Cd5Te4Se (P3m1), neutral Cd vacancy, Cd-rich
functional: ML-r2SCAN+rVV10
defect formation energy: 2.6 eV

ScGa3S6 (R3), neutral Sc vacancy, Sc-rich
functional: ML-r²SCAN
defect formation energy: 7.4 eV

Ga4C3N (Pm-3m, no. 221), neutral vacancy on the Ga sublattice, Ga-rich
functional: ML-r²SCAN
defect formation energy: -0.3 eV

LiHg2AlSe4 (I-4, no. 82), neutral vacancy on the Hg sublattice, Hg-rich
functional: ML-r2SCAN+rVV10
defect formation energy: 2.3 eV